Within ML-r2SCAN+U+rVV10, triclinic Ge2IF8 (P-1) is found to have an elastic constant (C13) of 11 GPa.
Within ML-DFT (r2SCAN), Zr6PtZn2 (P-62m) is found to have an elastic constant (C13) of 82 GPa.
Within ML-DFT (r2SCAN), orthorhombic TiCo5 (Cmmm) is found to have an elastic constant (C13) of 161 GPa.
Within ML-DFT (r2SCAN), Mg6InBi (P4/mmm) is found to have an elastic constant (C13) of 31 GPa.